Learned estimates of DFT results for materials that may not exist

ML-r2SCAN with HSE06 band edges run on Li2GeS3 [I4/mmm], Ge-on-S antisite (GeS), in the growth limit that most favours this defect (remark: further charges may be stable) finished: formation energy (EF = Eg/2) = 1.7 eV
ML-r2SCAN with HSE06 band edges run on half-Heusler GdNiBi, Ni vacancy defect (VNi), in the growth limit that most favours this defect (remark: further charges may be stable) finished: formation energy (EF = Eg/2) = 0.2 eV